Estimates, from a fitted model

For each compound: ML-estimated heat of formation [eV/atom]; ML-estimated incompressibility [GPa]
Sm2Te5O13 (P-1) -1.9 60
PbH$_{2}$O$_{2}$ -1.0 21.1
Ba$_{3}$N$_{2}$ -0.67 36.7
Lu$_{2}$Sr -0.01 27.8
ZnCsF$_{3}$ -2.9 43.3
W$_{6}$Dy$_{4}$O$_{19}$ -2.7 163
AlCs$_{3}$H$_{6}$ (P2$_{1}$/c) -0.33 13.2
I$_{2}$O$_{7}$ -0.14 28.2
Cs2Zr15SbP9 -1.2 101
MoO (P$\bar{6}$m2) -1.4 234
AlK$_{2}$P$_{3}$H$_{2}$O$_{9}$ -2.4 38.6
ZnCeS$_{3}$ -1.7 67
In$_{4}$Ca$_{3}$O$_{9}$ -2.4 137
Pt$_{2}$Hf -1.1 209
BrOTb -3.3 47.8
Pr5P2O10F (C2/m) -3.5 114